crystal; symmetry; case; theory; remark; result
Eu1 Ge2 Na4 S6; C2; -; ML-r²SCAN; -; static dielectric constant ε_0 9.7
La0.49Zr0.29Si0.14Ti0.08O1.75 glass; -; -; ML-r²SCAN; a learned potential made the glass; static dielectric constant ε_0 21.4
alpha-chromium; -; dilute Hf solute; ML-r²SCAN; -; solution enthalpy referenced to the pure solute element 1.44 eV
(010)-oriented Fe2 Ir1 O8 Pd1 surface; Cmm2; -; ML-r²SCAN; -; electron work function 6.83 eV
Ge2 La2 Mg1; P4/mbm; Ge hopping between interstitial positions, path: the easiest; ML-r2SCAN on a learned potential's paths; -; migration barrier E_m 0.62 eV
cubic Mo3Ge(100)/hexagonal MoSe2(0001) interface; -; -; ML-r2SCAN+rVV10; this method failed a lab check; work of separation 1.25 J m-2
YCu2/β-Ga2O3(001) contact; -; -; ML-r²SCAN; -; interface energy -3.19 J m-2
BaTiO3–SrZr0.75Hf0.25O3 heterointerface (substrate: BiGaO3(001)); -; -; an ML model of a dielectric-dependent hybrid+SOC; this method failed a lab check; hole barrier from BaTiO3 into SrZr0.75Hf0.25O3 0.81 eV
bilayer Al2SeS; -; -; ML-r2SCAN+rVV10; this method failed a lab check; work of separation 0.229 J m-2
Ba4LiPaTa2O12; Im-3m; -; ML-GW (G₀W₀@r2SCAN); -; estimated electronic band gap 5.35 eV
Ag3ZnO2; Pmm2; -; ML-r²SCAN; -; shear elastic modulus 19.3 GPa
HfRh3/AlGaN2(10-10) contact; -; -; ML-r2SCAN with HSE06 band edges; this method failed a lab check; electron Schottky barrier 2.04 eV